Estimates, from a fitted model

# ML-estimated band gap [electron volts]; ML-estimated Debye temperature [kelvins]; ML-estimated modulus of rigidity [GPa]; ML-estimated volume per atom [Å³ per atom]
Sr1.9Ce0.1TaN3: 2.4, 327, 46, 17.25
Bi1.6P0.4S2O: 1.4, 203, 26, 21.3
Tl2Zn3S4 (space group C2/c): 2.5, 208, 19, 22.5
Fe1.806Co0.1P0.0566O3: 2.2, 557, 70, 10.25
SrAl2B2S7: 3.7, 314, 19, 21.3
Er2SeI2O11: 4.2, 282, 29, 14.44
BaCoSeF: 1.3, 248, 28, 20.3
Y0.1Lu0.9PO4: 8.5, 492, 69, 11.67
Fe2Si2O7: 2.7, 608, 65, 11.01
Cs9AlW6O24 (space group R-3): 4.9, 195, 13, 20.7
Na5InS4: 3.1, 276, 14, 23.5
CuGa0.3Al0.7Se2: 2.2, 271, 29, 21.6
Pb0.11Cd0.89I2: 3.0, 121, 8, 37.3
V0.37Zn0.63P: 0.9, 370, 43, 18.07
Na4ZnP2: 1.7, 295, 13, 25.6
GeS0.3Se0.7: 1.3, 231, 21, 22.1
LiZr2SiH3O8: 5.7, 546, 53, 10.28
HfTl2Se2Cl2O6 (space group Cmce): 3.9, 190, 15, 19.37
CsLaSn0.95Ge0.05Se4: 2.2, 150, 11, 33.7
PrBAs0.1Sb1.9O8: 3.5, 401, 49, 12.79
PtSn2(CN)6: 4.0, 201, 11, 18.09
AgB4: 1.4, 695, 110, 9.05
Te0.75O4.25F4: 3.2, 199, 7.3, 14.38
LuCoO2.95S0.05: 1.6, 426, 90, 10.27
Er2Be2PtO7: 2.8, 464, 90, 10.61
BiCuOS0.1Se0.9: 0.8, 247, 33, 17.33
K2NbLi0.25Ag0.75S4: 2.6, 196, 9, 27.1
TmTaO4: 5.1, 403, 78, 12.04
CaBiSe2F: 0.79, 206, 24, 23.6
Li2In1.9Bi0.1GeS6: 3.2, 265, 18, 22.5
Cd0.99Hg0.01S: 2.4, 214, 18, 25.1
BaV2H4O4: 2.3, 395, 36, 10.52